These calculated values have been blurred a little, so none is exact

{"compound": "alpha-quartz SiO₂", "system": "C_Si–Fᵢ complex", "method": "approximate HSE06", "remark": "C_Si–F_i(0) can rearrange into a lower defect; C_Si–F_i can rearrange into a lower defect; F_i can rearrange into a lower defect", "association energy (C_Si⁰ + Fᵢ⁰ → (C_Si-Fᵢ)⁰, positive means attraction) [eV]": 0.99}
{"compound": "monoclinic HfO₂", "system": "C_O–Ti_Hf complex", "method": "approximate HSE06", "association energy (neutral defects, positive means attraction) [eV]": 0.67}